formula & space group & functional & result \\
\hline
BaFeRh4Ga2 & P4/mmm & ML-DFT (r2SCAN) & plasma energy ħω_p 3.01 eV \\
CaIr$_{2}$Ga$_{3}$ & Cmcm & ML-DFT (r2SCAN) & plasma energy ħω_p 3.88 eV \\
Ba3Mg3Sn8 & I-42m & ML-DFT (r2SCAN) & plasma energy ħω_p 2.75 eV \\
Al5CuZn4 & P4/mmm & ML-DFT (r2SCAN) & plasma energy ħω_p 8.29 eV \\
Ni$_{3}$Pt$_{4}$B$_{2}$ & P$\bar{3}$m1 & ML-DFT (r2SCAN) & plasma energy ħω_p 4.88 eV \\
antimony tetroxide & Fm$\bar{3}$m & ML-r²SCAN, from the Fermi surface & average Drude plasma frequency 3.94 eV \\
Sr3Li5LaGePd6 & R-3m & ML-DFT (r2SCAN) & plasma energy ħω_p 2.93 eV \\
CoNiIr3Rh3 & P-4m2 & ML-DFT (r2SCAN) & plasma energy ħω_p 5.05 eV \\
HfZrRuTe & P4/nmm & ML-DFT (r2SCAN) & plasma energy ħω_p 3.58 eV \\
YCo$_{3}$Mn$_{4}$O$_{12}$ & Im$\bar{3}$ & ML-r²SCAN+U & plasma energy ħω_p 2.02 eV \\
Ba$_{2}$SnSbAs & P2$_{1}$/m & ML-r²SCAN+rVV10 & plasma energy ħω_p 0.78 eV \\
Hf$_{2}$Pd$_{3}$Cu$_{2}$ & C2/m & ML-DFT (r2SCAN) & plasma energy ħω_p 3.73 eV \\
YFe4Pt2 & Pm & ML-DFT (r2SCAN) & plasma energy ħω_p 3.47 eV \\
InSc$_{2}$Zn$_{9}$ & P6$_{3}$mc & ML-DFT (r2SCAN) & plasma energy ħω_p 3.62 eV \\
La$_{6}$Zr$_{3}$CuPd$_{2}$ & Pm & ML-DFT (r2SCAN) & plasma energy ħω_p 2.09 eV \\
Ti$_{2}$Cu$_{9}$Al & P4/mmm & ML-DFT (r2SCAN) & plasma energy ħω_p 3.64 eV \\
Na$_{3}$Ca$_{3}$Mn$_{2}$Co$_{4}$As$_{5}$ & P4/nmm & ML-DFT (r2SCAN) & plasma energy ħω_p 2.05 eV \\
TaBeBi$_{2}$ & Pnma & ML-DFT (r2SCAN) & plasma energy ħω_p 3.36 eV \\
Ba$_{5}$LaSe$_{6}$ & C2/m & ML-r²SCAN+rVV10 & plasma energy ħω_p 2.32 eV \\
Ho$_{2}$Ti$_{3}$Si$_{4}$ & P2$_{1}$/c & ML-DFT (r2SCAN) & plasma energy ħω_p 2.15 eV \\
SrSn$_{4}$ & Cmcm & ML-DFT (r2SCAN) & plasma energy ħω_p 5.39 eV \\
HfRh2Cu & Fm-3m & ML-DFT (r2SCAN) & plasma energy ħω_p 4.41 eV \\
Ti$_{2}$Mn$_{2}$Sn & Cmmm & ML-DFT (r2SCAN) & plasma energy ħω_p 3.53 eV \\
YHgCd$_{2}$ & Cmcm & ML-DFT (r2SCAN) & plasma energy ħω_p 4.23 eV \\